Task: estimate the ML-r2SCAN+rVV10 shifted to the HSE06 gap result for Ge₅AgCl₁₂ (space group C2/m).
Answer: direct absorption coefficient at 589 nm 0.3 per μm

Task: estimate the ML-r2SCAN+rVV10 shifted to the HSE06 gap result for RbFr₂Sr₂Cl₇ (space group Imm2).
Answer: direct absorption coefficient at 589 nm 0.0 per μm

Q: What does ML-r2SCAN shifted to the HSE06 gap give for yttrium orthovanadate (YVO₄) (space group Cmcm)?
A: The direct absorption coefficient at 589 nm is 0.0 per μm.

Q: What does ML-r2SCAN+rVV10 shifted to the HSE06 gap give for Sr6Si2NH (space group P21/c)?
A: The direct absorption coefficient at 589 nm is 28.0 per μm.